Estimates, from a fitted model

# ML-estimated volume per atom [Å^3]; ML-estimated bulk modulus [GPa]
P1 NaAuN4O12 = 13.65, 14.8
Rb$_{2}$MgF$_{4}$ = 16.46, 44.7
KYV$_{4}$O$_{12}$ = 14.82, 60
Pb$_{2}$SeO$_{4}$F$_{2}$ (C2/c, no. 15) = 15.32, 46.3
CsSm2Na3S5 = 26.6, 35.7
NaCeSi2S6 = 22.6, 38.5
Bi$_{2}$Mn$_{2}$Si$_{2}$O$_{9}$ = 13.12, 83
LiH3C3V3 = 8.16, 136
GaNb$_{3}$S$_{6}$ (P6$_{3}$/mcm, no. 193) = 19.25, 80
Na6MnO4 = 14.20, 56
P-421c Tm4Te2N4F5 = 15.84, 80
Na2Te2W3O14 = 13.62, 53
KMoVO$_{6}$ = 14.98, 41.0
La6BrN3O4 = 19.00, 88
LiMgGeC = 13.86, 70
SiNiH$_{3}$CNCl$_{5}$ = 18.31, 12.6
KNaH$_{2}$WO$_{5}$ = 13.73, 30.4
Eu$_{5}$Ge$_{2}$As$_{6}$ = 26.8, 47.3
SiH$_{10}$N$_{5}$ = 8.67, 19.6
NdCu3Ru2O9 = 10.87, 171
Ca$_{1.3}$Ba$_{0.7}$ZnS$_{3}$ = 23.2, 55
MgAs$_{2}$Se$_{4}$ = 24.9, 27.1
CoSb$_{6}$S$_{8}$Br$_{4}$ (P$\bar{1}$, no. 2) = 24.9, 25.4
Mg$_{2}$Bi$_{2}$H$_{16}$C$_{4}$S$_{7}$N$_{2}$ = 13.87, 17.0